A fitted model's guesses for real and hypothetical materials.

When a tetragonal HfSiS(001) contact on hafnium oxide (010) [Pbca] is calculated with ML-r2SCAN+rVV10 with HSE06 band edges (remark: this method failed a lab check), the electron barrier is 1.85 eV.
When a rock-salt terbium arsenide (100) contact on monoclinic Ag$_2$SiS$_3$(001) is calculated with ML-r2SCAN+rVV10 with HSE06 band edges (remark: this method failed a lab check; 4f levels left out), the electron barrier is 0.98 eV.
When Fm-3m Al(111) on P-43m Cu3NbS4(110), fit 2 is calculated with ML-r2SCAN+rVV10 with HSE06 band edges (remark: this method failed a lab check), the electron barrier is 0.96 eV.
When a cubic cobalt aluminide (110) contact on cubic lead selenide (100) is calculated with ML-r2SCAN+rVV10 with HSE06 band edges (remark: this method failed a lab check), the electron barrier is -0.19 eV.
When a tetragonal CuAu(001) contact on rutile cobalt(II) fluoride (100) is calculated with ML-r2SCAN+rVV10 with HSE06 band edges (remark: this method failed a lab check), the electron barrier is 2.41 eV.
We ran ML-r2SCAN+rVV10 with HSE06 band edges on Fm-3m Ir(110) on R-3m MgAl2Se4(0001) (remark: this method failed a lab check) and found that its electron barrier is 0.42 eV.
We ran ML-r2SCAN+rVV10 with HSE06 band edges on Fd-3m LuRh2(110) on Pm-3m Na3OCl(100), fit 3 (remark: this method failed a lab check) and found that its electron barrier is 0.28 eV.
When a hexagonal dysprosium(0001) contact on cubic strontium titanate (100) is calculated with ML-r2SCAN+rVV10 with HSE06 band edges (remark: this method failed a lab check; 4f levels left out), the electron barrier is 0.09 eV.
We ran ML-r2SCAN+rVV10 with HSE06 band edges on Fm-3m Al(111) on R-3c TeO3(11-20) (remark: this method failed a lab check) and found that its electron barrier is -0.29 eV.
We ran ML-r2SCAN+rVV10 with HSE06 band edges on a cubic scandium monosulfide (100) contact on trigonal Hf$_2$N$_2$S(0001) (remark: this method failed a lab check) and found that its electron barrier is -0.21 eV.
When a D0a TaNi$_3$(010) contact on cubic RbHgF$_3$(110) is calculated with ML-r2SCAN+rVV10 with HSE06 band edges (remark: this method failed a lab check), the electron barrier is 0.09 eV.
When P6/mmm TaB2(0001) on I4/mmm Bi2O2Se(101) is calculated with ML-r2SCAN+rVV10 with HSE06 band edges (remark: this method failed a lab check), the electron barrier is -0.53 eV.
We ran ML-r2SCAN+rVV10 with HSE06 band edges on a fcc gold(100) contact on rhombohedral sodium yttrium sulfide (10$\bar{1}$4) (remark: this method failed a lab check) and found that its electron barrier is 1.12 eV.
When a cubic rhodium silicide (110) contact on tetragonal copper aluminum diselenide (101), lattice match 3 is calculated with ML-r2SCAN+rVV10 with HSE06 band edges (remark: this method failed a lab check), the electron barrier is 1.31 eV.
When a cubic ScPt$_3$(111) contact on orthorhombic InSbS$_3$(001) is calculated with ML-r2SCAN+rVV10 with HSE06 band edges (remark: this method failed a lab check), the electron barrier is 0.47 eV.
When a cubic tantalum carbide (100) contact on tetragonal silver indium sulfide (101) is calculated with ML-r2SCAN+rVV10 with HSE06 band edges (remark: this method failed a lab check), the electron barrier is 0.18 eV.